Machine-learning estimates, not calculations

With ML-predicted HSE06, we obtain for S on O's site next to Ta on Zr's site in monoclinic ZrO2 (space group P21/c) a binding energy (positive if bound) for S(O)× + Ta(Zr)• -> (S(O)–Ta(Zr))• of 0.09 eV. Calculations on Ag on Ge's site next to interstitial H in rutile GeO2 (space group P42/mnm) with estimated HSE06 yield a binding energy (positive if bound) for Ag(Ge)′′ + Hᵢ• -> (Ag(Ge)–Hᵢ)′ of 1.52 eV. With ML-predicted HSE06, we obtain for interstitial K next to interstitial K in α-quartz SiO2 (space group P3221) a binding energy (positive if bound) for neutral pair from neutral constituents of 3.9 eV. With estimated HSE06, we obtain for Sr(Hf)-Ba(Hf) in m-HfO₂ a binding energy (positive if bound) for Fermi energy at mid-gap of -0.38 eV. Calculations on Sn(In)-Sb(Ga) in Ga1 In1 O4 Zn1 (space group P2/m, monoclinic) (ordered alloy structure) with estimated HSE06 yield a binding energy (positive if bound) for neutral pair from neutral constituents of -0.61 eV. Calculations on Zn(Si)-Sb(Si) in Si with ML-predicted HSE06 yield a binding energy (positive if bound) for Sb(Si)• + Zn(Si)′′ -> (Sb(Si)–Zn(Si))′ of 1.2 eV. With estimated HSE06, we obtain for Nᵢ-P(Se) in 2H-WSe₂ a binding energy (positive if bound) for neutral pair from neutral constituents of 1.74 eV. With surrogate HSE06, we obtain for Hᵢ-Ga(Hf) in Hf1 O4 Zr1 (space group Pc, monoclinic) (ordered alloy structure) a binding energy (positive if bound) for neutral pair from neutral constituents of 5.02 eV. With ML-HSE06, we obtain for Zr(Ce)-Sc(Ce) in fluorite CeO₂ a binding energy (positive if bound) for Sc(Ce)• + Zr(Ce)× -> (Sc(Ce)–Zr(Ce))• of 0.5 eV. With ML-predicted HSE06, we obtain for Mo(Ga)-Cu(Ga) in As1 Ga1 a binding energy (positive if bound) for neutral pair from neutral constituents of 1.39 eV. With ML-estimated HSE06, we obtain for P on Te's site next to interstitial vanadium (V, which isn't a vacancy) in zinc-blende CdTe (space group F-43m) a binding energy (positive if bound) for P(Te)′ + vanadiumᵢ• -> (P(Te)–vanadiumᵢ)× of 0.7 eV. With ML-HSE06, we obtain for As on N's site next to Mn on Al's site in wurtzite AlN (space group P63mc) a binding energy (positive if bound) for As(N)• + Mn(Al)• -> (As(N)–Mn(Al))•• of 1.31 eV.